Surrogate-model predictions

Fm-3m TbAs(100) on P42/ncm AuBr(001) | ML-r2SCAN+rVV10 (remark: this method failed a lab check: work of separation) | ideal work of separation (W_sep): 0.5 J/m²
rutile IrO₂(110)/β-Zr₂N₂S(0001) stack | ML-r2SCAN+rVV10 (remark: this method failed a lab check: work of separation) | ideal work of separation (W_sep): 1.5 J/m²
monoclinic Ni₃Sn₄(20-1)/monoclinic LaNbO₄(22-1) stack | ML-r2SCAN+rVV10 (remark: this method failed a lab check: work of separation) | ideal work of separation (W_sep): 0.8 J/m²
cubic Si(100)/rhombohedral NaYS₂(10-14) stack | ML-r2SCAN+rVV10 | ideal work of separation (W_sep): 1.1 J/m²
cubic TiC(100)/α-Al(100) stack | ML-r2SCAN+rVV10 | ideal work of separation (W_sep): 2.4 J/m²
hexagonal Ni₃N(10-11)/rock-salt PaN(111) stack | ML-r2SCAN+rVV10 | ideal work of separation (W_sep): 4.7 J/m²
L12 VIr₃(100)/tetragonal FePt(100) stack | ML-r2SCAN+rVV10 | ideal work of separation (W_sep): 5.6 J/m²
hexagonal Ru₂B₃(10-12)/orthorhombic Y₃Ge₅(010) stack | ML-r2SCAN+rVV10 | ideal work of separation (W_sep): 3.4 J/m²
rock-salt MgO(100)/cubic NaCl(100) stack | ML-r2SCAN+rVV10 | ideal work of separation (W_sep): 0.3 J/m²
β-Ta₂N(11-2-1)/tetragonal Hf₂Ge(112) stack | ML-r2SCAN+rVV10 | ideal work of separation (W_sep): 3.6 J/m²
cubic SrPd₂(100)/hexagonal Re(10-10) stack | ML-r2SCAN+rVV10 | ideal work of separation (W_sep): 3 J/m²
Im-3m V(100) on Fd-3m NdMg2(111) | ML-r2SCAN+rVV10 | ideal work of separation (W_sep): 2.8 J/m²
Fm-3m Cu(100) on Imm2 Cu2SnTe3(101) | ML-r2SCAN+rVV10 | ideal work of separation (W_sep): 1.7 J/m²
cubic LuS(100)/α-Ta(110) stack | ML-r2SCAN+rVV10 | ideal work of separation (W_sep): 2.5 J/m²
Pnma CoB(001) on P42/mnm MoO2(001) | ML-r2SCAN+rVV10 | ideal work of separation (W_sep): 2.6 J/m²
rhombohedral RbLaS₂(10-14)/orthorhombic AlInN₂(100) [wurtzite (11-20)] stack | ML-r2SCAN+rVV10 | ideal work of separation (W_sep): 0.8 J/m²
tetragonal Ba₂ZnN₂(001)/rhombohedral Cs₂O(10-14) stack | ML-r2SCAN+rVV10 | ideal work of separation (W_sep): 0.8 J/m²
baddeleyite-type ZrO₂(111)–Zn(0001) interface | ML-r2SCAN+rVV10 (remark: this method failed a lab check: a work of adhesion's change between two substrates) | separation work: 0.7 J/m²
P63/mmc Hf2S(0001) on C2/m TaAs2(20-1) | ML-r2SCAN+rVV10 | ideal work of separation (W_sep): 4 J/m²
tetragonal WSi₂(001)/tetragonal ZrS(001) stack | ML-r2SCAN+rVV10 | ideal work of separation (W_sep): 1.6 J/m²
R-3m Sb2Te3(0001) on R-3m CdCN2(01-12) | ML-r2SCAN+rVV10 | ideal work of separation (W_sep): 0.4 J/m²
orthorhombic ScAlO₃(100)/tetragonal ZnSnAs₂(110) stack | ML-r2SCAN+rVV10 | ideal work of separation (W_sep): 0.6 J/m²
face-centered cubic Ni(100)/TaN(11-20) [P-6m2] stack | ML-r2SCAN+rVV10 | ideal work of separation (W_sep): 4.1 J/m²
Pm-3m MgPd(111) on Fd-3m HfW2(100) | ML-r2SCAN+rVV10 | ideal work of separation (W_sep): 4 J/m²